Predictions of a model fitted to DFT for known or invented materials (not first-principles results)

Calculations on a-HfLaSiOxNy (Hf:La:Si = 50:28:22, O:N = 90:10) with ML-r²SCAN (remark: a learned potential made the glass) yield a static dielectric constant of 17.8.

With ML-r²SCAN, we obtain for a-Hf0.47P0.43Zr0.1O2.215 (remark: a learned potential made the glass) a static dielectric constant of 10.1.